Surrogate-model predictions

According to estimated r2SCAN+rVV10, R-3m PdCoO2 (01-15)/R-3m TlBiS2 (0001) (remark: this method failed a lab check: work of separation) has a W_sep of 1.04 J/m².
According to estimated r2SCAN+rVV10, I4/mcm Hf2Si (001)/Pm-3m NbO (100) has a W_sep of 4.43 J/m².
According to estimated r2SCAN+rVV10, P2/c ScTaO4 (110)/I4/mmm Ba2HfS4 (001) has a W_sep of 0.89 J/m².
At the estimated r2SCAN+rVV10 level, P6_3/mmc MoTe2 (0001)/Fdd2 PdF4 (100) shows a W_sep of 1.05 J/m².